These calculated values have been blurred a little, so none is exact

[approximate HSE06] m-HfO2, Al on Hf's site next to Al on Hf's site (remark: the host may rearrange around Al_Hf–Al_Hf(+2); a lower state of Al_Hf–Al_Hf(+2) may be missing): transition level above valence band (+2/0) = 0.28 eV